Values estimated by a neural network for known or invented materials:

When Ir4Cu3 intermetallic [R3] is calculated with ML-r2SCAN, the bulk/shear modulus ratio is 2.7.